Neural-network predictions for materials that may not exist

D019 Ti₃Al(101̄0) on top of monoclinic Sr₂Ru₃O₁₀(110) / ML-r2SCAN+rVV10 / shortest distance across 1.83 Å
face-centered cubic Pb(110) on top of trigonal SrGeTeO₆(112̄0) / ML-r2SCAN+rVV10 / shortest distance across 2.21 Å
Fddd SrN6(113) on Pmc21 ScAlN2(010) [wurtzite (10-10)] / ML-r2SCAN+rVV10 / shortest distance across 2.28 Å
F-43m CdS(110) on P-4m2 Ga2AsP(100) [zincblende (110)] / ML-r2SCAN+rVV10 / shortest distance across 2.33 Å
hexagonal BaNiO₃(101̄0) on top of hexagonal MoS₂(0001), coincidence cell 2 / ML-r2SCAN+rVV10 / shortest distance across 3.27 Å
tetragonal WSi₂(101) on top of cubic BeS(110) / ML-r2SCAN+rVV10 / shortest distance across 2.20 Å
Fm-3m NaBr(100) on Pm-3m KMgF3(100) / ML-r2SCAN+rVV10 / shortest distance across 2.46 Å
tetragonal BiOCl(001) on top of 1:2 ordered perovskite Ba₃MgNb₂O₉(011̄1) / ML-r2SCAN+rVV10 / shortest distance across 2.76 Å